Estimates, from a fitted model

ML-estimated Youngs modulus [GPa]
MgFe2Sn: 131
Zr2.18Co2Ga0.82 (P4_2/mnm, no. 136): 141
ZrF2: 106
HfS1.8Se0.2: 66
TiGaAu2: 80
H3GaON: 41.5
BaMoF6: 54
V2Ta3C2N3: 432